At the ML-DFT (r2SCAN) level, CuRh3Gd2Si4 (P-4m2) shows a minimum unscreened ħω_p over polarizations of 2.58 eV.
At the ML-DFT (r2SCAN) level, Pd20Tb3Si6 (Pmn2_1) shows a minimum unscreened ħω_p over polarizations of 1.93 eV.
According to ML-DFT (r2SCAN), In8Ru3Y3 (Immm) has a minimum unscreened ħω_p over polarizations of 2.18 eV.
According to ML-DFT (r2SCAN), GeZr5Au6 (C2/m) has a minimum unscreened ħω_p over polarizations of 2.55 eV.
According to ML-DFT (r2SCAN), PdSi3Ge2 (Pmc2_1) has a minimum unscreened ħω_p over polarizations of 1.38 eV.
At the ML-DFT (r2SCAN) level, Ir2Sr (P-3m1) shows a minimum unscreened ħω_p over polarizations of 1.52 eV.
According to ML-DFT (r2SCAN), Ca2Mg5Zn3Sn8Ir4 (I4/mmm) has a minimum unscreened ħω_p over polarizations of 2.66 eV.
According to ML-DFT (r2SCAN), YRh4Si2 (Pnma) has a minimum unscreened ħω_p over polarizations of 1.88 eV.